Machine-learning estimates for possibly hypothetical materials:

* a-Al2O3 with a Sc3Zr overlayer: ML-r2SCAN meta-GGA (remark: a learned potential made the glass; this method failed a lab check) effective gate work function φ_m,eff 3.47 eV
* Be3Sc on amorphous Al2O3: ML-r2SCAN meta-GGA (remark: a learned potential made the glass; this method failed a lab check) effective gate work function φ_m,eff 3.48 eV
* a-ZrO2 with a Zr3Ir overlayer, with 4.5 interfacial O atoms per nm²: ML-r2SCAN meta-GGA (remark: a learned potential made the glass; this method failed a lab check) effective gate work function φ_m,eff 3.58 eV
* a-HfSiO4 with a crystalline MoTi overlayer, with 7 interfacial O atoms per nm²: ML-r2SCAN meta-GGA (remark: a learned potential made the glass; this method failed a lab check) effective gate work function φ_m,eff 4.31 eV
* a-SiO2 with an Au3Tc overlayer: ML-r2SCAN meta-GGA (remark: a learned potential made the glass; this method failed a lab check) effective gate work function φ_m,eff 4.68 eV
* a-Al2O3 with a crystalline W3TiN4 overlayer, with 7 interfacial O atoms per nm²: ML-r2SCAN meta-GGA (remark: a learned potential made the glass; this method failed a lab check) effective gate work function φ_m,eff 5.68 eV
* SrTi on amorphous HfSiO4 with 7 O/nm² between them: ML-r2SCAN meta-GGA (remark: a learned potential made the glass; this method failed a lab check) effective gate work function φ_m,eff 3.61 eV
* largely disordered Al3Ru on amorphous ZrO2: ML-r2SCAN meta-GGA (remark: a learned potential made the glass; this method failed a lab check) effective gate work function φ_m,eff 3.61 eV
* Rh3Ta on amorphous SiO2: ML-r2SCAN meta-GGA (remark: a learned potential made the glass; this method failed a lab check) effective gate work function φ_m,eff 4.40 eV
* a-HfSiO4 with an OsTa overlayer, with 2 interfacial O atoms per nm²: ML-r2SCAN meta-GGA (remark: a learned potential made the glass; this method failed a lab check) effective gate work function φ_m,eff 4.52 eV
* a-HfSiO4 with a crystalline NbZrN2 overlayer: ML-r2SCAN meta-GGA (remark: a learned potential made the glass; this method failed a lab check) effective gate work function φ_m,eff 4.13 eV
* a-HfO2 with a Zr3Rh overlayer: ML-r2SCAN meta-GGA (remark: a learned potential made the glass; this method failed a lab check) effective gate work function φ_m,eff 3.49 eV
* a-SiO2 with a crystalline AlY overlayer: ML-r2SCAN meta-GGA (remark: a learned potential made the glass; this method failed a lab check) effective gate work function φ_m,eff 3.21 eV
* a-Al2O3 with a crystalline Ti3Ir overlayer, with 4.5 interfacial O atoms per nm²: ML-r2SCAN meta-GGA (remark: a learned potential made the glass; this method failed a lab check) effective gate work function φ_m,eff 3.95 eV
* a-SiO2 with a CdPt overlayer: ML-r2SCAN meta-GGA (remark: a learned potential made the glass; this method failed a lab check) effective gate work function φ_m,eff 3.96 eV
* a-HfO2 with a largely disordered Al3Mg overlayer: ML-r2SCAN meta-GGA (remark: a learned potential made the glass; this method failed a lab check) effective gate work function φ_m,eff 3.42 eV